Estimates, from a fitted model

ML-estimated band gap [electronvolts]:
Cu0.5Si0.1Ge0.9Pb1.75S4 1.60
Ca0.04Cd1.96NF 2.54
NdZn0.02Br2.98 4.31
Mg2BeN2 3.67
MnZnAs2O7 3.53
CsSbS1.88Se0.12 (P21/c, no. 14) 2.21
Al0.28Cd0.72Sb0.45Te0.55 1.45
Cu3Sb0.7Sn0.3S4 0.92
MoW2O9 2.64
RbSm2IrO6 0.59
Al1.6Sb0.4Se0.3 1.02
Mg0.42Zn0.58WO4 3.97
Cs2Y2MgZn2Se7 2.54
CsV0.9Fe0.1HP3O10 2.61
Lu2CoGaO6 (P21/c, no. 14) 2.46
Fe2V4Pb3O16 1.82
Ca4GaNaS6 3.50
SrNbPO2 (I4/mcm, no. 140) 1.17
CsDyCdS3 3.20
Nd0.9Pb0.1MnO3 1.20
Fe(ClO3)3 3.00
KBiTe2 0.58
CsCeTe2 2.16
Na3NdCl6 6.03